Estimates for ideal, clean interfaces

| formula | method | remark | result |
|---|---|---|---|
| hexagonal WC(10-10) with a tetragonal CuAu(101) overlayer | ML-r²SCAN+rVV10 | - | work of separation (WoS) 2.7 J/m² |
| Im-3 CoSb3(110) on R-3m RbSmS2(10-14) | ML-r²SCAN+rVV10 | - | work of separation (WoS) 0.8 J/m² |
| palmierite-type Sr3V2O8(0001) with a CrB-type NiB(010) overlayer | ML-r²SCAN+rVV10 | this method failed a lab check: work of separation | work of separation (WoS) 0.5 J/m² |
| Fd-3m LuIr2(100) on Pnma GeSe(001) | ML-r²SCAN+rVV10 | this method failed a lab check: work of separation | work of separation (WoS) 2.2 J/m² |
| MgCu2-type YNi2(111) with a hexagonal LaGa2(0001) overlayer | ML-r²SCAN+rVV10 | - | work of separation (WoS) 2.8 J/m² |
| cubic V3Ge(100) with a tetragonal HfH2(112) overlayer | ML-r²SCAN+rVV10 | - | work of separation (WoS) 3.9 J/m² |
| cubic Li2Se(110) with a tetragonal TiAlN2(001) [rock salt (100)] overlayer | ML-r²SCAN+rVV10 | this method failed a lab check: work of separation | work of separation (WoS) 0.9 J/m² |
| bct In(110) with a L12 Ni3Si(100) overlayer | ML-r²SCAN+rVV10 | - | work of separation (WoS) 3.3 J/m² |
| cubic Laves phase MgCu2(100) with a cubic TaC(100) overlayer | ML-r²SCAN+rVV10 | - | work of separation (WoS) 2.2 J/m² |
| α-V3S(100) with a body-centered cubic Nb(100) overlayer | ML-r²SCAN+rVV10 | - | work of separation (WoS) 4.6 J/m² |
| cubic LaPb3(110) with a CrSi2-type NbGe2(10-10) overlayer | ML-r²SCAN+rVV10 | - | work of separation (WoS) 2.1 J/m² |
| trigonal SrMg2N2(0001) with a cubic Li2S(111) overlayer | ML-r²SCAN+rVV10 | - | work of separation (WoS) 0.6 J/m² |
| trigonal La2O2S(01-11) with an orthorhombic Ru5Si3(010) overlayer | ML-r²SCAN+rVV10 | this method failed a lab check: work of separation | work of separation (WoS) 1.3 J/m² |
| cubic GaN(110) with a tetragonal MgH2(101) overlayer | ML-r²SCAN+rVV10 | - | work of separation (WoS) 2 J/m² |
| orthorhombic RbO(001) with a hexagonal TaSi2(10-10) overlayer | ML-r²SCAN+rVV10 | this method failed a lab check: work of separation | work of separation (WoS) 0.4 J/m² |
| Al3Sc(111)/SrF2(110) (fluorite structure) | ML-r²SCAN+rVV10 | this method failed a lab check: a work of adhesion's change between two substrates | interfacial cleavage energy 0.5 J/m² |